Output of a DFT surrogate for materials that may not exist

According to ML-DFT (r2SCAN), Sr4OBr6 in P1 has a mean linear thermal expansion at 300 K of 21.0 ppm/K.
At the ML-r²SCAN, quasi-harmonic to first order level, Ti3PtO8 in Cm shows a mean linear thermal expansion at 300 K by r2SCAN of 4.0 10⁻⁶/K.
According to ML-r²SCAN+U, Sr3(SmO3)2 in Pnnm has a mean linear thermal expansion at 300 K of 10.1 ppm/K.
According to ML-r²SCAN, quasi-harmonic to first order, Li2Sm2Sn3TeO13 in C2/c has a mean linear thermal expansion at 300 K by r2SCAN of 8.1 10⁻⁶/K.
According to ML-DFT (r2SCAN), Zn2Ni2PdO6 in C2 has a mean linear thermal expansion at 300 K of 7.7 ppm/K.
According to ML-DFT (r2SCAN), Mg3SiO5 in P4/ncc has a mean linear thermal expansion at 300 K of 9.8 ppm/K.
At the ML-r²SCAN, quasi-harmonic to first order level, Si8C in P4_2/mnm shows a mean linear thermal expansion at 300 K by r2SCAN of 3.2 10⁻⁶/K.
At the ML-r²SCAN, quasi-harmonic to first order level, Co3PtAl4 in Pmm2 shows a mean linear thermal expansion at 300 K by r2SCAN of 10.0 10⁻⁶/K.
According to ML-DFT (r2SCAN), Y3ScSb4 in R-3m has a mean linear thermal expansion at 300 K of 10.6 ppm/K.
According to ML-r²SCAN, quasi-harmonic to first order, SrPd3Pt2 in P6/mmm has a mean linear thermal expansion at 300 K by r2SCAN of 11.3 10⁻⁶/K.
At the ML-r²SCAN, quasi-harmonic to first order level, CdGa4P4S in R3m shows a mean linear thermal expansion at 300 K by r2SCAN of 5.5 10⁻⁶/K.
According to ML-r²SCAN, quasi-harmonic to first order, Zr2In4C5 in P4/nmm has a mean linear thermal expansion at 300 K by r2SCAN of 9.4 10⁻⁶/K.